Read every value below as a machine-learned estimate of what the stated method would give, not as a calculation or measurement. Some random noise has been added.

Entry for Re occupying one Al site next to an extra Zr atom between lattice sites in wurtzite AlN: ML-estimated HSE06 pair binding energy (energy of the isolated neutral defects minus that of the neutral pair) = 2.4 eV.
Property: work of separation after relaxation; system: Ta(110) deposited over 12.5 atoms/nm² of Zr on B-type pentoxide-type Ta2O5(100) (remark: this method failed a lab check: a work of adhesion's change between two substrates); ML-estimated r2SCAN+rVV10 value: 2.8 J/m².
Density functional theory with ML-estimated HSE06 puts the trap binding energy (last interstitial only, all species neutral, positive if trapped) for a single AlV defect in Si with Mn at an interstitial site attached at 2.7 eV.
The ML-estimated HSE06 number for the neutral-state binding energy of P occupying one O site and an extra Hf atom between lattice sites in adjacent positions in the Ga2O3 (C2/m) lattice is 1.59 eV.
This section concerns one Zr atom in place of a host Cd atom directly beside an extra Nb atom between lattice sites in CdTe (F-43m), whose neutral-pair binding energy (positive when the pair is more stable than its separate neutral parts) in ML-estimated HSE06 is 1.6 eV.
The binding energy (neutral pair relative to its separate neutral parts, positive if bound) obtained with ML-estimated HSE06 for a single Ta interstitial with P occupying one S site as its nearest neighbour in MoS2 (P63/mmc) is 2.0 eV.
Within ML-estimated r2SCAN, the dopant segregation energy for a single Ni interstitial at the Ge(111) face beneath a layer of WGe2 (MoSi2 type) (remark: an idealized interface) comes to -1.18 eV.
At the ML-estimated r2SCAN level, the dopant segregation energy (positive if the dopant prefers the semiconductor interior to every interface site) for a single N interstitial at the junction of Pt3Ga and Si(001) (remark: an idealized interface) is -1.44 eV.
Using ML-estimated HSE06, we find that the neutral binding energy (referenced to the two isolated neutral defects, positive if pairing is favoured) for the nearest-neighbour configuration of one Sc atom in an interstitial position and a single Pd atom replacing Ge in SiGe, ordered as zinc blende (the real alloy is random) is 1.9 eV.
If ML-estimated HSE06 is used for zinc-blende ZnS with a single Li interstitial sitting right next to one Li atom in an interstitial position, the resulting pair stabilization energy (energy saved by combining two neutral defects into a neutral complex) is about 0.58 eV.
